Crystal, Space group, Case, Theory, Remark, Result
pyrochlore La2Zr2O7(110)/hexagonal InGaO3(10-12) stack, -, -, ML-r²SCAN+rVV10, this method failed a lab check, work of interfacial separation 1.4 J m-2
Ca2MoTeO8, No. 3, "neutral oxygen monovacancy (V(O)), O-rich limit", ML-r²SCAN, -, defect formation enthalpy ΔH_f 1.8 eV
hexagonal AlB2(10-12)/trigonal SnS2(0001) stack, -, -, ML-r²SCAN+rVV10, this method failed a lab check, work of interfacial separation 1.9 J m-2
MgTiO3(10−14)/CuPd(110) interface, -, -, ML-r²SCAN+rVV10, this method failed a lab check, work of separation (WoS) 1.1 J m-2
Ge2O3, No. 167, -, ML-r²SCAN, -, formation energy per atom -1.5 eV atom⁻¹
tetragonal Ba3In2O6(001) with a cubic Mo3Ge(100) overlayer, -, -, ML-r²SCAN+rVV10 with HSE06 band edges, this method failed a lab check, Schottky barrier Φ_n -0.4 eV
LuMgCdAuS4, No. 10, -, ML-HSEsol, -, predicted bandgap energy 2.5 eV
TiPd2Bi, P4/mmm, "Bi and Ti on each other's sites, charge: 0", ML-r²SCAN, -, formation energy of a pair of neighbouring anti-site defects 1.5 eV
Tb2Te3 (010), No. 70, -, an ML model of the study of adsorption in HSE06+D4 (starting from r²SCAN+rVV10's structures), -, ΔE_S* (HSE06+D4) -0.5 eV
"β-Ga1.25Al0.75O3/β-Al1.5In0.25Ga0.25O3 interface, (001) orientation, at the in-plane lattice constant of β-AlIn0.25Ga0.75O3", -, -, an ML model of a dielectric-dependent hybrid + SOC, this method failed a lab check, CBO (β-Al1.5In0.25Ga0.25O3 − β-Al0.75Ga1.25O3) 0.2 eV
melt-quenched amorphous SiAsTeS (atomic ratio Si:As:Te:S = 9:29:32:30), -, -, ML-r²SCAN+rVV10, a learned potential made the glass, Young's modulus (Y) 17 GPa
I4/mmm SrO2(001) on Aea2 Si2CN4(100), -, -, ML-r²SCAN+rVV10 with HSE06 band edges, -, VBO (SrO2 − Si2CN4) 0.0 eV
RbI2 (001), No. 139, from the bulk band edges, ML-r²SCAN+rVV10, -, ionization energy 6.2 eV
shandite Co3InSnS2, -, "hydrogen interstitial (H(i)), at the allowed chemical potentials that minimize its formation energy", ML-r²SCAN with HSE06 band edges, further charges may be stable, defect formation energy E^f for a mid-gap Fermi level 1.0 eV
"BaTiO3/Ba0.5Sr0.5Hf0.25Ti0.75O3 interface, (001) orientation, at the in-plane lattice constant of NdGaO3", -, -, an ML model of a dielectric-dependent hybrid + SOC, this method failed a lab check, VBO (BaTiO3 − Ba0.5Sr0.5Hf0.25Ti0.75O3) 0.4 eV
K2PaNbO6, No. 99, -, ML-r²SCAN+rVV10, -, predicted bandgap energy 3.2 eV